C7H4N3OTl in P-1 / ML-DFT-HSE06 / estimated band gap: 2.89 eV
Ca4TiSn3Te4O24 in P21 / ML-DFT-HSE06 / estimated band gap: 3.95 eV
V3Co4Sb2Te17 in P-6m2 / ML-DFT-HSE06 / estimated band gap: 0.00 eV
SrInGaTe4 in P-421m / ML-DFT-HSE06 / estimated band gap: 1.36 eV
Be3ReHf2N6 in Cm / ML-DFT-HSE06 / estimated band gap: 1.53 eV
Cd4SiS4Cl4 in F-43m / ML-DFT-HSE06 / estimated band gap: 2.90 eV
CuSi2Ni3 in Pmm2 / ML-DFT-HSE06 / estimated band gap: 0.00 eV
MgZnCuF6 in P-31c / ML-DFT-HSE06 / estimated band gap: 4.31 eV